Predictions of a model fitted to DFT for materials that may not exist (not simulated directly):

a-HfO2/crystalline Mo3NbN4 interface / ML-DFT (r2SCAN) (remark: a learned potential made the glass) / work of separation W_sep without relaxation: 2.17 J/m2
Rb2KIrH6 in Fm-3m, temperature: 300 / ML-DFT (r2SCAN) / lattice contribution to the thermal conductivity at 300 K (directional average, single isotope per element, r2SCAN + BTE): 3.7 W/mK
tetragonal copper zinc tin sulfide in I-4, No. 82, Cr(Zn) center / ML-hybrid DFT (HSE06) (remark: further charges may be stable) / (+/0) CTL above the VBM: 0.42 eV
rock salt-structured NaCl(110) with a Re(0001) overlayer / ML-r2SCAN+rVV10 with HSE06 band edges / E_c − E_F at the interface: 2.49 eV
triclinic GaNi8Pt7I8O48 in P1, No. 1 / ML-hybrid DFT (HSE06) / formation energy from the elements: -0.55 eV per atom
triclinic C3H4PN2Cl3 in P-1, No. 2, S(Cl) center / ML-r2SCAN+rVV10 with HSE06 band edges (remark: further charges may be stable) / (0/-) CTL above the VBM: 2.26 eV
non-crystalline Si0.79Sr0.13Hf0.08O1.87 / ML-r2SCAN+rVV10 (remark: a learned potential made the glass) / density (d): 3.06 g cm⁻³
HgCdSe2 in P-4m2 / ML-r2SCAN+rVV10 / predicted band gap: 0.15 eV
monoclinic V2RaO6 in C2/m, No. 12 / ML-DFT (r2SCAN) / formation energy from the elements: -2.83 eV per atom
triclinic Ir17CrMn7Hf21Y2 in P-1, No. 2, pair of Hf_Ir and Ir_Hf antisite defects, charge: 0 / ML-DFT (r2SCAN) / E_f (close antisite pair): 1.81 eV
Pr5Si2O8(SeO3)3F in P-1, interstitial Li / ML-r2SCAN with HSE06 band edges (remark: further charges may be stable; 4f levels left out) / (+/0) CTL above the VBM: 3.73 eV
CaCo5 in P6/mmm, (10-10) surface / an ML model of the study of adsorption in HSE06+D4 (starting from r2SCAN's structures) / ΔE_ads of Cl (HSE06-D4): -2.67 eV